Machine-learning estimates, not calculations

{"compound": "α-aluminium oxide", "space_group": "#167", "system": "pair made of a Hf-on-Al substitution and a Sn-on-Al substitution", "method": "ML-estimated HSE06 hybrid DFT", "remark": "shallow levels aren't counted", "transition level above valence band (0/-1) [eV]": 7.08}
{"compound": "tetragonal zirconium oxide", "system": "Fe–vacancy pair moving on the Zr sublattice, neutral", "method": "surrogate r2SCAN meta-GGA", "migration barrier [eV]": 3.28}
{"compound": "o-hafnium dioxide", "space_group": "#29", "system": "pair made of a Ca-on-Hf substitution and Cr in an interstitial position", "method": "ML-predicted HSE06 hybrid DFT", "remark": "shallow levels aren't counted", "transition level below conduction band (+1/0) [eV]": 3.48}
{"compound": "indium(III) phosphide", "system": "pair made of a La-on-In substitution and a W-on-In substitution", "method": "ML-predicted HSE06 hybrid DFT", "binding energy (positive if they attract) (Fermi level at the valence band's top) [eV]": 0.06}
{"compound": "aluminum nitride", "system": "pair made of a C-on-Al substitution and a Si-on-N substitution", "method": "ML-predicted HSE06 hybrid DFT", "remark": "shallow levels aren't counted", "transition level above valence band (+2/0) [eV]": 1.88}
{"compound": "β-gallia", "system": "pair made of an O antisite on the Ga site and Li in an interstitial position", "method": "ML-predicted HSE06 hybrid DFT", "remark": "shallow levels aren't counted", "transition level above valence band (+1/0) [eV]": 2.34}
{"compound": "zincblende Si0.5Ge0.5", "system": "pair made of a B-on-Ge substitution and a Pt-on-Ge substitution, modeled as an ordered alloy", "method": "ML-predicted HSE06 hybrid DFT", "binding energy (positive if they attract) (B_Ge(-1) + Pt_Ge(-1) → B_Ge–Pt_Ge(-2)) [eV]": -0.18}
{"compound": "germanium", "system": "pair made of a substitutional Si impurity and a substitutional Sn impurity", "method": "ML-predicted HSE06 hybrid DFT", "binding energy (positive if they attract) (Si_Ge(0) + Sn_Ge(0) → Si_Ge–Sn_Ge(0)) [eV]": 0.01}
{"compound": "SiC", "space_group": "P63mc", "system": "Nb migration by the vacancy mechanism, 4H, on Si's site, paired with a vacancy of Si, charge +1", "method": "ML-estimated r2SCAN meta-GGA", "migration barrier [eV]": 5.1}
{"compound": "GaN", "space_group": "P63mc", "system": "Ru migration by the interstitial mechanism, wurtzite, charge +1", "method": "surrogate r2SCAN meta-GGA", "migration barrier [eV]": 1.23}
{"compound": "zinc(II) oxide", "system": "pair made of a Ta-on-Zn substitution and the Zn vacancy", "method": "ML-predicted HSE06 hybrid DFT", "binding energy (positive if they attract) (Fermi level at mid-gap) [eV]": 3.2}
{"compound": "hexagonal boron nitride", "system": "pair made of a Ta-on-B substitution and Na in an interstitial position", "method": "estimated HSE06 hybrid DFT", "binding energy (positive if they attract) (Fermi level at the conduction band's bottom) [eV]": 2.81}